Formula & Functional & Remark & Conduction-band offset ΔE$_c$ (barrier for electrons) [eV] \\
\hline
amorphous Si$_{0.9}$P$_{0.1}$O$_{2.05}$ on a Ge substrate & ML-r2SCAN with hybrid band edges & a learned potential made the glass; this method failed a lab check & 4.38 \\
amorphous Sr0.7Al0.3O0.84N0.21 on 4H-SiC & ML-r2SCAN with hybrid band edges & a learned potential made the glass; this method failed a lab check & -0.31 \\
amorphous Al$_{0.9}$Zr$_{0.1}$O$_{1.55}$ on a ML WS$_2$ substrate & ML-r2SCAN with hybrid band edges & a learned potential made the glass; this method failed a lab check & 1.94 \\
amorphous Sm$_{0.7}$Lu$_{0.3}$O$_{0.91}$N$_{0.39}$ on a 4H-SiC substrate & ML-r2SCAN with hybrid band edges & a learned potential made the glass; this method failed a lab check; 4f levels left out & -0.40 \\
amorphous Hf$_{0.6}$Al$_{0.4}$O$_{1.8}$ on a ML WSe$_2$ substrate & ML-r2SCAN with hybrid band edges & a learned potential made the glass; this method failed a lab check & 1.58 \\
amorphous La$_{0.7}$Hf$_{0.3}$O$_{1.41}$N$_{0.16}$ on an InP substrate & ML-r2SCAN with hybrid band edges & a learned potential made the glass; this method failed a lab check & 2.38 \\
amorphous Ga$_{0.8}$B$_{0.2}$O$_{1.29}$N$_{0.14}$ on a Si substrate & ML-r2SCAN with hybrid band edges & a learned potential made the glass; this method failed a lab check & -0.13 \\
amorphous Y$_{0.7}$Mg$_{0.3}$O$_{0.82}$N$_{0.35}$ on a ML WS$_2$ substrate & ML-r2SCAN with hybrid band edges & a learned potential made the glass; this method failed a lab check & 2.33 \\
amorphous Sc$_{0.7}$Hf$_{0.3}$ON$_{0.43}$ on a 4H-SiC substrate & ML-r2SCAN with hybrid band edges & a learned potential made the glass; this method failed a lab check & 0.10 \\
amorphous Mg$_{0.6}$Hf$_{0.4}$O$_{1.4}$ on a Si substrate & ML-r2SCAN with hybrid band edges & a learned potential made the glass; this method failed a lab check & 1.61 \\
amorphous Si$_{0.7}$Ti$_{0.3}$O$_2$ on a 4H-SiC substrate & ML-r2SCAN with hybrid band edges & a learned potential made the glass; this method failed a lab check & 1.18 \\
amorphous Dy$_{0.7}$Ti$_{0.3}$O$_{1.65}$ on a ML WS$_2$ substrate & ML-r2SCAN with hybrid band edges & a learned potential made the glass; this method failed a lab check; 4f levels left out & 2.48 \\